Surrogate-model predictions

Crystal; Space group; Case; Theory; Result
monoclinic HfO2; -; La_Hf-O_i; ML-estimated hybrid DFT (HSE06); pairing energy for (La_Hf-O_i)′ from La_Hf′ + O_i^× (isolated defects minus complex) 0.58 eV
ZnGaInO4; P2/m; Ag_Ga-Mg_In, ordered alloy structure; ML-predicted hybrid DFT (HSE06); pairing energy for neutral pair from neutral constituents (isolated defects minus complex) 0.63 eV
bixbyite In2O3; Ia-3; Ti_In-Ni_i; ML-estimated hybrid DFT (HSE06); pairing energy for (Ti_In-Ni_i)^••• from Ti_In^• + Ni_i^•• (isolated defects minus complex) -0.56 eV
wurtzite GaN; P63mc; La on Ga's site next to interstitial Ga; ML-estimated hybrid DFT (HSE06); pairing energy for neutral pair from neutral constituents (isolated defects minus complex) 0.46 eV
4H-SiC; P63mc; Mg on Si's site next to Sn on C's site; ML-hybrid DFT (HSE06); pairing energy for (Mg_Si-Sn_C)^• from Mg_Si^× + Sn_C^• (isolated defects minus complex) 2.36 eV
monoclinic ZrO2; P21/c; Li on Zr's site next to Nb on Zr's site; ML-hybrid DFT (HSE06); pairing energy for (Li_Zr-Nb_Zr)^× from Li_Zr′ + Nb_Zr^• (isolated defects minus complex) 0.41 eV
AlN; -; Sr_Al-Cr_i; estimated hybrid DFT (HSE06); pairing energy for neutral pair from neutral constituents (isolated defects minus complex) 3.73 eV
C; Fd-3m; Mg on C's site next to interstitial Fe; estimated hybrid DFT (HSE06); pairing energy for (Mg_C-Fe_i)^•• from Mg_C^• + Fe_i^• (isolated defects minus complex) 3.16 eV
zinc-blende SiGe; F-43m; K on Ge's site next to interstitial Be, an ordered alloy; ML-hybrid DFT (HSE06); pairing energy for (K_Ge-Be_i)^• from K_Ge^• + Be_i^× (isolated defects minus complex) 1.46 eV
zircon-type HfSiO4; -; Ga_Si-Sr_Si; surrogate hybrid DFT (HSE06); pairing energy for (Ga_Si-Sr_Si)^• from Ga_Si^× + Sr_Si^• (isolated defects minus complex) 0.81 eV